{"formula": "Ca12Ga5AgTe10S10", "sg": "C2/m", "xc": "ML-r2SCAN+rVV10", "longitudinal sound speed [km/s]": 4.32}
{"formula": "Sc2NbCrC3", "sg": "Cmcm", "xc": "ML-r2SCAN", "longitudinal sound speed [km/s]": 8.10}
{"formula": "RhPd2Ni3", "sg": "P6/mmm", "xc": "ML-r2SCAN", "longitudinal sound speed [km/s]": 5.37}
{"formula": "Sr3Pt3Pd", "sg": "Cmcm", "xc": "ML-r2SCAN", "longitudinal sound speed [km/s]": 3.49}
{"formula": "AgC12N2F8Br", "sg": "P-1", "xc": "ML-r2SCAN+rVV10", "longitudinal sound speed [km/s]": 3.05}
{"formula": "RhLa2Ir", "sg": "R3m", "xc": "ML-r2SCAN", "longitudinal sound speed [km/s]": 3.30}
{"formula": "Sr2RhZnN", "sg": "P4/mmm", "xc": "ML-r2SCAN", "longitudinal sound speed [km/s]": 4.64}
{"formula": "Ni6Cu2P", "sg": "P-62m", "xc": "ML-r2SCAN", "longitudinal sound speed [km/s]": 5.69}
{"formula": "Y5Ge2Sb2", "sg": "Cmce", "xc": "ML-r2SCAN+rVV10", "longitudinal sound speed [km/s]": 4.51}
{"formula": "MnFe13", "sg": "P4mm", "xc": "ML-r2SCAN", "longitudinal sound speed [km/s]": 5.51}
{"formula": "Hf5Zr5Bi3Sb3O2", "sg": "I-42m", "xc": "ML-r2SCAN", "longitudinal sound speed [km/s]": 4.17}
{"formula": "AuZnBe", "sg": "Fddd", "xc": "ML-r2SCAN", "longitudinal sound speed [km/s]": 3.92}
{"formula": "Ba3SnO5", "sg": "I4/mcm", "xc": "ML-r2SCAN+U", "longitudinal sound speed [km/s]": 4.32}
{"formula": "Ca2Pt4GaSi3", "sg": "P-4m2", "xc": "ML-r2SCAN", "longitudinal sound speed [km/s]": 4.30}
{"formula": "ordered Ba0.5Ca0.5Al2", "sg": "P-3m1", "xc": "ML-r2SCAN", "longitudinal sound speed [km/s]": 5.32}
{"formula": "Ta3Cu4", "sg": "I4/mmm", "xc": "ML-r2SCAN", "longitudinal sound speed [km/s]": 4.57}
{"formula": "BaNiRh2", "sg": "R3m", "xc": "ML-r2SCAN", "longitudinal sound speed [km/s]": 4.04}
{"formula": "AcScAs2", "sg": "R-3m", "xc": "ML-r2SCAN", "longitudinal sound speed [km/s]": 4.58}
{"formula": "Ti4CdSiC2", "sg": "P-1", "xc": "ML-r2SCAN", "longitudinal sound speed [km/s]": 7.15}
{"formula": "Zr2TcC", "sg": "P4/mmm", "xc": "ML-r2SCAN", "longitudinal sound speed [km/s]": 6.45}
{"formula": "Ni2AsIrPt6Rh2", "sg": "P2_1/m", "xc": "ML-r2SCAN", "longitudinal sound speed [km/s]": 4.57}
{"formula": "Cr3Ti2", "sg": "Amm2", "xc": "ML-r2SCAN", "longitudinal sound speed [km/s]": 5.68}
{"formula": "LaLuSiGeSe6", "sg": "P21/c", "xc": "ML-r2SCAN+rVV10", "longitudinal sound speed [km/s]": 3.49}
{"formula": "Mn2BeSi3", "sg": "P4mm", "xc": "ML-r2SCAN", "longitudinal sound speed [km/s]": 8.94}